Calculated results with some random noise added

Formula & System & Method & Remark & Barrier to migration along the (0 0 1) plane [eV] \\
\hline
4H-CSi & migration of the zirconium interstitial, net charge 0, unpaired electrons: 2 & approximate r2SCAN meta-GGA & If the spin changes on the way, to 0 unpaired electrons, the barrier in r2SCAN could be as low as 1.45 eV; If the spin changes on the way, to 0 unpaired electrons, the barrier in HSE06 could be as low as 1.50 eV & 1.88 \\